Machine-learning estimates, not calculations

Formula & Functional & Remark & Work of separation W_sep [J m-2] \\
\hline
TiB2(10-11)/NiSi(111) interface & estimated r2SCAN+rVV10 & - & 3.7 \\
P-62m Pd2Si(11-21) on P63/mmc MoS2(0001) & estimated r2SCAN+rVV10 & this method failed a lab check: work of separation & 0.7 \\
Pnma NdRhO3(100) on I4/mcm TlInSe2(110) & estimated r2SCAN+rVV10 & - & 1.2 \\
Ti2O(0001)/Hf2Te(001) interface & estimated r2SCAN+rVV10 & - & 2.5 \\
Ce(111) on TiO2(100) (rutile structure) & estimated r2SCAN+rVV10 & this method failed a lab check: a work of adhesion's change between two substrates & 2.3 \\
SrMg2N2(0001)/PbF2(111) interface & estimated r2SCAN+rVV10 & - & 0.9 \\
MgF2(100)/AlTaO4(010) interface & estimated r2SCAN+rVV10 & - & 1.1 \\
R3m NiS(10-11) on Pm-3m ScAl3(100) & estimated r2SCAN+rVV10 & - & 2.4 \\
Sr2PdO3(001)/HgCdO2(11-1) interface & estimated r2SCAN+rVV10 & - & 0.9 \\
ThRh3(100)/Ti2C(100) interface & estimated r2SCAN+rVV10 & - & 4.5 \\
NiGe(101)/CuRhO2(10-14) interface & estimated r2SCAN+rVV10 & this method failed a lab check: work of separation & 2.3 \\
Ce(111) on Pd-terminated delafossite-type PdCoO2(0001) & estimated r2SCAN+rVV10 & this method has passed no lab check, and failed one on pairs that react & 4.8 \\
orthorhombic SrZrO3(101)/Cu3TaSe4(100) interface & estimated r2SCAN+rVV10 & - & 1.1 \\
Pb(001) on Mo-terminated rhombohedral MoB2-type MoB2(0001) & estimated r2SCAN+rVV10 & this method has passed no lab check, and failed one on pairs that react & 2.4 \\
Pm-3m ZrRh3(110) on Pnma LaScO3(001) & estimated r2SCAN+rVV10 & this method failed a lab check: work of separation & 2.2 \\
MgPd(100)/PrMg(100) interface & estimated r2SCAN+rVV10 & - & 2.9 \\
Ir2P(111)/ZnV2O6(001) interface & estimated r2SCAN+rVV10 & this method failed a lab check: work of separation & 1 \\
Ce(111) on rock salt-type VN(001) & estimated r2SCAN+rVV10 & this method has passed no lab check, and failed one on pairs that react & 2.6 \\
Pd2B(101)/Au(111) interface & estimated r2SCAN+rVV10 & - & 2.6 \\
TiAl(001)/Be(0001) interface & estimated r2SCAN+rVV10 & - & 4.2 \\
YGa2(10-11)/CrB(111) interface & estimated r2SCAN+rVV10 & - & 2.8 \\
hexagonal NbN(10-10)/PbF4(001) interface & estimated r2SCAN+rVV10 & this method failed a lab check: work of separation & 2.3 \\
P63mc AlN(10-10) on P2/c ScNbO4(010) & estimated r2SCAN+rVV10 & - & 2.2 \\
Pt3Sn(111) on rock salt-type ZrN(110) & estimated r2SCAN+rVV10 & this method has passed no lab check, and failed one on pairs that react & 3.4 \\
P6/mmm AlB2(10-12) on Fm-3m HfO2(111) & estimated r2SCAN+rVV10 & this method failed a lab check: work of separation & 1.1 \\
Pm-3m TbMg(100) on P21/m PbTi3O7(001) & estimated r2SCAN+rVV10 & this method failed a lab check: work of separation & 3.5 \\
BaNbO3(111)/Ni3Se2(10-11) interface & estimated r2SCAN+rVV10 & - & 2.3 \\
RuO2(100)/HfRu(100) interface & estimated r2SCAN+rVV10 & - & 5.3 \\
AlN(10-10)/K2PdCl4(111) interface & estimated r2SCAN+rVV10 & - & 0.5 \\
P6/mmm LaGa2(0001) on I41/a CaWO4(001) & estimated r2SCAN+rVV10 & this method failed a lab check: work of separation & 1.4 \\
BP(111)B/ScCl3(0001) interface & estimated r2SCAN+rVV10 & - & 0.2 \\
Bi(0001)/Na2O(110) interface & estimated r2SCAN+rVV10 & this method failed a lab check: work of separation & 0.5 \\